{"formula": "Y2Ti2Fe17Si3Ni(10-10) surface", "sg": "P63mc, No. 186", "xc": "ML-RPBE", "Cl adsorption energy (RPBE) [eV]": -2.26}
{"formula": "yttrium hafnium nitride YHfN2", "sg": "R-3m, No. 166", "case": "(11-23) surface", "xc": "ML-RPBE", "O adsorption energy (RPBE) [eV]": -1.26}
{"formula": "intermetallic Zr2V3Ir(0001) surface", "sg": "R-3m, No. 166", "xc": "an ML model of the study of adsorption in HSE06+D4 (starting from r2SCAN's structures)", "E_ads(S) from HSE06+D4 [eV]": -3.87}
{"formula": "zirconium niobium carbide Zr3NbC3", "sg": "Cmcm, No. 63", "case": "(112) surface", "xc": "ML-r²SCAN", "r²SCAN adsorption energy of H [eV]": -1.24}